Note: every value here is a machine-learned estimate of the named method's result; none was calculated or measured. Some random noise has been added.

For the neutral complex binding energy of a pair of adjacent defects in ZnTe comprising As substituting for Zn and a single Na interstitial, surrogate HSE06 yields about 0.9 eV.
Note on a vacancy with one Be and three As on neighbouring lattice sites in Ge: total binding energy (fully separated minus clustered, neutral charge states throughout) with surrogate HSE06 is about 5.3 eV.
The entry for Ca(001)/WC-ended W2C(110) (ζ-Fe2N structure) with 1.7e14 atoms/cm² of B between film and substrate (remark: not checked against measurements) records the surrogate r2SCAN relaxed work of adhesion as 2.28 J/m².
Surrogate r2SCAN predicts the relaxed separation work (lower of the values for leaving the impurity on the film or on the substrate) for the interface between Cu(001) and V-ended V2AlC(0001) (211 MAX structure) containing S at an areal density of 11.9 nm^-2 (remark: not checked against measurements) to be 1.09 J/m2.
Surrogate HSE06 predicts the binding energy (separated minus paired, all defects neutral) for a single Ga atom replacing Si paired with one Li atom in an interstitial position at nearest-neighbour distance in SiGe, ordered as zinc blende (the real alloy is random) to be about 1.83 eV.
The surrogate r2SCAN number for the interfacial segregation energy of C on the Si sublattice at the interface between amorphous Hf0.6Mg0.4O1.6 and Si(001) (remark: an idealized interface; a learned potential made the glass) is about -1.0 eV.
For Pb(111) bonded to Si-ended RuSi(111) (caesium chloride structure) with B at a dose of 1.4e15 cm^-2 in between (remark: this method has passed no lab check, and failed one on pairs that react), surrogate r2SCAN+rVV10 gives the work of separation (relaxed, with the impurity staying on whichever surface gives the lower energy) as about 0.8 J/m2.
In this work, the defect-pair binding energy (all species neutral, positive for attraction) for the nearest-neighbour configuration of the Ca-on-Zn substitution and an extra C atom between lattice sites in ZnO at the surrogate HSE06 level is 0.6 eV.
In surrogate HSE06, the neutral complex binding energy associated with substitutional Hf on the Ge site in the first coordination shell of one Ag atom in an interstitial position in SiGe (F-43m) is about 2.2 eV.
Here the relaxed work of separation (impurity left on the energetically preferred surface) for an overlayer of NiAl(110) on Y-ended aluminium diboride-type YB2(11-21) with Cl at a dose of 2.8e14 cm^-2 at the buried interface (remark: this method has passed no lab check, and failed one on pairs that react) is given by surrogate r2SCAN+rVV10 as 0.91 J/m².
According to surrogate r2SCAN, the separation energy per unit area (after relaxation, impurity kept on the side that minimizes the energy) for W(110) on β-gallia-type Ga2O3(100) with 8.5 atoms/nm² of H between them (remark: not checked against measurements) equals 0.0 J/m2.
Question: For Ge (Fd-3m) containing a single C interstitial attached to the As2V cluster, what is the trap binding energy (last interstitial only, all species neutral, positive if trapped) in surrogate HSE06? Answer: 2.88 eV.
With surrogate r2SCAN, the segregation energy per dopant atom for an extra O atom between lattice sites placed at the amorphous Ta0.9Nb0.1O2.5-on-Si(001) interface (remark: an idealized interface; a learned potential made the glass) is -1.2 eV.
This section concerns one Cu atom in an interstitial position paired with one Ta atom in an interstitial position at nearest-neighbour distance in Ge (Fd-3m), whose neutral-pair binding energy (positive when the pair is more stable than its separate neutral parts) in surrogate HSE06 is 0.8 eV.
What does surrogate r2SCAN give for the relaxed separation work (lower of the values for leaving the impurity on the film or on the substrate) of the Bi(0001)/wurtzite-type AlN(10-10) junction incorporating 8.3 N atoms per square nanometre (remark: not checked against measurements)? 0.22 J/m².
The neutral-pair binding energy for interstitial Na paired with one Ti atom in place of a host Ge atom at nearest-neighbour distance in Ge (Fd-3m), according to surrogate HSE06, is 0.42 eV.
